Estimates only: a machine-learned model predicted what each named method would give, and no value below is a calculation or measurement. Some random noise has been added.

We consider one Co atom in an interstitial position at the TiIr (relaxed from COD 1523519)/Si(110) interface (remark: an idealized interface), for which the estimated r2SCAN meta-GGA best-site segregation energy (interface minus semiconductor interior) is about -2.2 eV.
The work of adhesion (energy per area to part the interface into relaxed surfaces, leaving the impurity where the energy is lower) that estimated r²SCAN+rVV10 assigns to Ta(110) deposited over 6.4e14 Mg atoms per square centimetre on YOF(0001) (rhombohedral oxyfluoride type) (remark: this method failed a lab check: a work of adhesion's change between two substrates) is 0.81 J/m².
As for an interstitial Cl atom sitting between the Al film and the Ge(100) surface (remark: an idealized interface), the bulk-to-interface segregation energy with estimated r2SCAN meta-GGA comes out at about -2.76 eV.
Note on the (Te_O–O_i) defect complex in m-HfO2: binding energy (positive if they attract) (between neutral defects) with estimated HSE06 hybrid DFT is 2.6 eV.
For a system consisting of Ru(0001) bonded to ZrO2(-111) (baddeleyite structure) with O impurities at 1.4e15 cm⁻² in between (remark: this method failed a lab check: a work of adhesion's change between two substrates), the estimated r²SCAN+rVV10 relaxed separation energy per unit area is about 0.5 J/m².
For the Y(0001)/HfC(001) (rock salt type) boundary decorated with 8.4 atoms/nm² of B (remark: this method has passed no lab check, and failed one on pairs that react), estimated r²SCAN+rVV10 gives the work of separation (relaxed separated slabs minus the joined interface, per unit area, with the impurity on its preferred side) as about 3.0 J/m².
For interstitial F where V3Ge meets Ge(110) (remark: an idealized interface), we find the estimated r2SCAN meta-GGA bulk-to-interface segregation energy to be -1.4 eV.
For the dopant segregation energy (positive if the dopant prefers the semiconductor interior to every interface site) of N on the Si sublattice at an interface site in the CoSi2/Si(110) stack (remark: an idealized interface), estimated r2SCAN meta-GGA yields -1.4 eV.
Entry for the Cr interstitial attached to a vacancy with two Se on neighbouring lattice sites in diamond cubic Si (Fd-3m): estimated HSE06 hybrid DFT neutral-interstitial binding energy = 2.19 eV.
For the Sn–Mn complex (SnSi–MnSi) in silicon-I, the E$_{bind}$ (positive if bound) for neutral defects expected from estimated HSE06 hybrid DFT is 0.3 eV.
Estimated r2SCAN meta-GGA segregation energy per atom (most stable interface position minus a position inside the semiconductor) for the Nb_i defect at the junction of Rh and Si(111) (remark: an idealized interface): about -2.8 eV.
For the relaxed film-substrate work of separation for the RuAl(110)/Re-terminated ReB2(0001) (rhenium diboride type) stack with a sheet density of 2.9e14 O atoms per cm² between the layers (remark: not checked against measurements), the estimated r2SCAN meta-GGA value is 3.4 J/m².
